Calculated results with some random noise added

Q: What does approximate hybrid DFT (HSE06) give for the Sn_In–Si_In pair in CuAu-I ordered In0.5Ga0.5As (P-4m2) (ordered alloy)?
A: The complex binding energy (Fermi level at the valence band maximum, positive = bound) is -0.07 eV.

Q: What does approximate hybrid DFT (HSE06) give for the Fe_Ga–C_O pair in β-Ga2O3 (C2/m)?
A: The complex binding energy ((C_O-Fe_Ga)^+1 formed from C_O^+1 + Fe_Ga^0, positive = bound) is 0.55 eV.

Q: What does approximate hybrid DFT (HSE06) give for the Zr_La–Hf_La pair in hexagonal La2O3 (P-3m1)?
A: The complex binding energy (Fermi level in the middle of the gap, positive = bound) is 0.1 eV.

Task: estimate the approximate hybrid DFT (HSE06) result for the H_i–Al_Ge pair in α-quartz GeO2.
Answer: complex binding energy (neutral pair from neutral constituents, positive = bound) 5 eV

Q: What does approximate hybrid DFT (HSE06) give for the F_i–Sn_In pair in ZnGaInO4 (P2/m) (ordered alloy) (remark: Sn_In–F_i(+1) is lower with its parts further apart; the host may rearrange around Sn_In–F_i(+1); Sn_In–F_i can rearrange into a lower defect; F_i can rearrange into a lower defect)?
A: The complex binding energy ((Sn_In-F_i)^+1 formed from Sn_In^+1 + F_i^0, positive = bound) is -0.17 eV.

Q: What does approximate hybrid DFT (HSE06) give for the Si_B–As_B pair in zinc-blende BAs?
A: The complex binding energy (Fermi level in the middle of the gap, positive = bound) is -0.77 eV.

Q: What does approximate hybrid DFT (HSE06) give for the N_O–C_Al pair in sapphire (Al2O3)?
A: The complex binding energy ((C_Al-N_O)^-2 formed from C_Al^-1 + N_O^-1, positive = bound) is 1.7 eV.

Task: estimate the approximate hybrid DFT (HSE06) result for the N_O–N_O pair in α-quartz SiO2 (P3221) (remark: the host may rearrange around N_O–N_O(+2)).
Answer: complex binding energy ((N_O-N_O)^+2 formed from N_O^+1 + N_O^+1, positive = bound) 1.83 eV

Q: What does approximate hybrid DFT (HSE06) give for Si on Al's site next to interstitial H in zinc-blende AlAs (F-43m)?
A: The complex binding energy (Fermi level in the middle of the gap, positive = bound) is 0.42 eV.

Q: What does approximate hybrid DFT (HSE06) give for Hf on Y's site next to Zr on Y's site in cubic Y2O3 (Ia-3)?
A: The complex binding energy ((Hf_Y-Zr_Y)^+2 formed from Hf_Y^+1 + Zr_Y^+1, positive = bound) is -0.6 eV.

Task: estimate the approximate hybrid DFT (HSE06) result for the F_O–F_O pair in bixbyite In2O3 (Ia-3).
Answer: complex binding energy ((F_O-F_O)^+2 formed from F_O^+1 + F_O^+1, positive = bound) -0.3 eV

Q: What does approximate hybrid DFT (HSE06) give for the H_i–F_O pair in cubic Sc2O3?
A: The complex binding energy (Fermi level at the host's own trapped hole's level, positive = bound) is -0.05 eV.

Task: estimate the approximate hybrid DFT (HSE06) result for Cl on O's site next to a vacancy of Zr in monoclinic ZrO2 (P21/c) (remark: Cl_O–v_Zr(+1) can rearrange into a lower defect; the host may rearrange around Cl_O–v_Zr(+1); Cl_O–v_Zr can rearrange into a lower defect; the host may rearrange around Cl_O(+3); the host may rearrange around v_Zr(0); v_Zr can rearrange into a lower defect).
Answer: complex binding energy (Fermi level at the host's own trapped hole's level, positive = bound) 1.17 eV

Task: estimate the approximate hybrid DFT (HSE06) result for the F_C–Al_Si pair in 4H-SiC.
Answer: complex binding energy (Fermi level at the conduction band minimum, positive = bound) 0.96 eV

Task: estimate the approximate hybrid DFT (HSE06) result for B on Ge's site next to interstitial F in zinc-blende SiGe (F-43m) (an ordered alloy) (remark: B_Ge–F_i(0) can rearrange into a lower defect; B_Ge–F_i can rearrange into a lower defect; F_i can rearrange into a lower defect).
Answer: complex binding energy (neutral pair from neutral constituents, positive = bound) 1.27 eV

Q: What does approximate hybrid DFT (HSE06) give for the Va_O–N_O pair in Si2N2O (Cmc21)?
A: The complex binding energy ((N_O-Va_O)^-2 formed from N_O^-1 + Va_O^-1, positive = bound) is -0.82 eV.

Task: estimate the approximate hybrid DFT (HSE06) result for the Va_O–Li_Mg pair in rock-salt MgO.
Answer: complex binding energy ((Li_Mg-Va_O)^+1 formed from Li_Mg^-1 + Va_O^+2, positive = bound) 1.2 eV

Task: estimate the approximate hybrid DFT (HSE06) result for the Mg_Ga–C_Ga pair in wurtzite GaN.
Answer: complex binding energy (neutral pair from neutral constituents, positive = bound) 3.56 eV

Q: What does approximate hybrid DFT (HSE06) give for Mg on Ti's site next to Sc on Ti's site in tetragonal SrTiO3 (I4/mcm) (remark: sensitive to the host's soft mode; the perfect host can distort, which the reference lacks)?
A: The complex binding energy ((Mg_Ti-Sc_Ti)^-3 formed from Mg_Ti^-2 + Sc_Ti^-1, positive = bound) is -0.15 eV.

Q: What does approximate hybrid DFT (HSE06) give for the Si_N–O_N pair in beta-Si3N4?
A: The complex binding energy ((O_N-Si_N)^0 formed from O_N^+1 + Si_N^-1, positive = bound) is 0.52 eV.

Task: estimate the approximate hybrid DFT (HSE06) result for the Si_B–C_B pair in zinc-blende BN.
Answer: complex binding energy ((C_B-Si_B)^+2 formed from C_B^+1 + Si_B^+1, positive = bound) -0.67 eV

Q: What does approximate hybrid DFT (HSE06) give for the Na_Zn–Ag_Zn pair in zinc-blende ZnS (F-43m)?
A: The complex binding energy ((Ag_Zn-Na_Zn)^-1 formed from Ag_Zn^0 + Na_Zn^-1, positive = bound) is -0.1 eV.

Q: What does approximate hybrid DFT (HSE06) give for the O_i–Ta_Hf pair in ordered Hf0.5Zr0.5O2 (Pc) (ordered alloy) (remark: the host may rearrange around Ta_Hf–O_i(-4); some electrons of Ta_Hf–O_i(-4) may be the host's own)?
A: The complex binding energy ((Ta_Hf-O_i)^-4 formed from Ta_Hf^-2 + O_i^-2, positive = bound) is 0.05 eV.

Task: estimate the approximate hybrid DFT (HSE06) result for the N_Ge–As_Ge pair in alpha-Ge.
Answer: complex binding energy ((As_Ge-N_Ge)^0 formed from As_Ge^+1 + N_Ge^-1, positive = bound) 1.08 eV

Q: What does approximate hybrid DFT (HSE06) give for the Si_In–P_In pair in zinc-blende InP (F-43m)?
A: The complex binding energy ((P_In-Si_In)^+3 formed from P_In^+2 + Si_In^+1, positive = bound) is -1.19 eV.

Q: What does approximate hybrid DFT (HSE06) give for the Va_O–Ba_Hf pair in monoclinic HfO2?
A: The complex binding energy ((Ba_Hf-Va_O)^0 formed from Ba_Hf^-2 + Va_O^+2, positive = bound) is 2.79 eV.

Q: What does approximate hybrid DFT (HSE06) give for the N_i–Hf_Al pair in wurtzite AlN (P63mc)?
A: The complex binding energy ((Hf_Al-N_i)^+2 formed from Hf_Al^+1 + N_i^+1, positive = bound) is -1.04 eV.

Q: What does approximate hybrid DFT (HSE06) give for the Na_i–Zn_Si pair in diamond cubic Si?
A: The complex binding energy ((Zn_Si-Na_i)^-1 formed from Zn_Si^-2 + Na_i^+1, positive = bound) is 0.95 eV.

Q: What does approximate hybrid DFT (HSE06) give for Ge on C's site next to interstitial C in C (Fd-3m)?
A: The complex binding energy ((Ge_C-C_i)^-1 formed from Ge_C^0 + C_i^-1, positive = bound) is 2.63 eV.

Q: What does approximate hybrid DFT (HSE06) give for the Va_Zn–N_Se pair in zinc-blende ZnSe (remark: the host may rearrange around N_Se–v_Zn(0); N_Se–v_Zn can rearrange into a lower defect)?
A: The complex binding energy (neutral pair from neutral constituents, positive = bound) is 0.76 eV.

Task: estimate the approximate hybrid DFT (HSE06) result for the C_S–C_S pair in 2H-MoS2.
Answer: complex binding energy ((C_S-C_S)^-1 formed from C_S^-1 + C_S^0, positive = bound) 1.09 eV

Q: What does approximate hybrid DFT (HSE06) give for the P_Se–Nb_W pair in 2H-WSe2?
A: The complex binding energy ((Nb_W-P_Se)^-2 formed from Nb_W^-1 + P_Se^-1, positive = bound) is -0.42 eV.